## LiAgMgZn3Al2O8 (111) in P2, monoclinic
an ML model of the study of adsorption in HSE06+D4 (starting from r2SCAN's structures) results
HSE06+D4 adsorption energy of hydrogen: -0.50 eV

## Ru alloyed with Ta (T = 400 K)
ML-r²SCAN results
free energy change per solute atom on segregation from the bulk to grain boundaries: -0.26 eV

## Bi2MoO6(110) deposited on Cu2ZnGeTe4(100), fit 2
ML-r2SCAN+rVV10 with HSE06 band edges results
valence band offset Ev(Bi2MoO6) − Ev(Cu2ZnGeTe4): -2.58 eV

## AgAlP2S6 in P-31c, (10-11) surface
ML-r2SCAN+rVV10 results
surface energy per unit area: 0.34 J m⁻²

## PrTa7O19 in P321, trigonal
ML-r²SCAN results
effective mass of electrons: 2.57 m0

## Nb in Im-3m, cubic, isolated W solute atom
ML-r²SCAN results
solution energy E_sol (elemental solute reference): -0.05 eV

## GaN/a-LaN interface
ML-r2SCAN with hybrid band edges results
remark: a learned potential made the glass; this method failed a lab check
conduction band discontinuity (LaN relative to GaN): 0.09 eV

## ZrGeTe4(010) deposited on Ge4As2Te7(0001)
ML-r2SCAN+rVV10 with HSE06 band edges results
valence band offset Ev(ZrGeTe4) − Ev(Ge4As2Te7): -0.20 eV

## SrAu2(SO4)4 in P-1, triclinic
ML-r²SCAN results
effective mass of holes: 10.2 m0

## Ag2Cl(OF)3 (2L)
ML-r2SCAN+rVV10 results
remark: this method failed a lab check
interfacial work of separation: 0.304 J m⁻²

## RbAgThS3 in Cmcm, orthorhombic
ML-G0W0 with spin-orbit coupling results
estimated band gap: 3.78 eV

## Ag3In3GeTe4Se4 in P-4
ML-r2SCAN+rVV10 results
bulk modulus B: 40.1 GPa

## ordered RbSe0.5S0.5 in P4bm, tetragonal
ML-r²SCAN results
remark: without LO-TO splitting
maximum zone-center phonon frequency (no LO-TO splitting): 379 cm-1

## Y(10-10)/1L MoS2
ML-r2SCAN+rVV10 results
unrelaxed interfacial cleavage energy: 2.28 J m⁻²

## La4NiSb8Rh in Pm, monoclinic
ML-r2SCAN+rVV10 results
ΔHf: -0.99 eV/atom

## Ba2TiBi in Fm-3m, cubic
ML-HSE06 results
estimated band gap: 0.00 eV

## Sc2Al4Ga4Ni9 in I4/mmm, tetragonal, Ni–Al antisite pair, charge: 0
ML-r²SCAN results
antisite pair formation energy (nearby sites): 1.15 eV

## ordered TlI0.5Br1.5 in Ibam, orthorhombic
ML-r2SCAN+rVV10 results
effective mass of holes: 1.41 m0

## Hf2InP in P63/mmc
ML-r²SCAN results
remark: without LO-TO splitting
maximum zone-center phonon frequency (no LO-TO splitting): 379 cm-1

## La4YSb2Te in P2/m
ML-r2SCAN+rVV10 results
plasma energy: 2.76 eV

## ordered In0.25Ga0.75N in Cm, monoclinic, substitutional Co on the Ga site
an ML model of the study of a defect (r2SCAN, against HSE06's band edges, with one trapped carrier's self-interaction removed) results
remark: further charges may be stable
defect formation energy E_f (EF at midgap, most favorable chemical potentials): 1.80 eV

## Al4Ag8Sn3Au9 in P6_3/mmc, hexagonal
ML-r²SCAN results
electrical resistivity at 300 K: 18.9 μΩ cm

## FeAl contact on CdSe(10-10)
ML-r²SCAN results
interfacial energy σ: 0.67 J m⁻²

## Ba3Se2S in C2/c
ML-r2SCAN+rVV10 results
effective mass of holes: 0.99 m0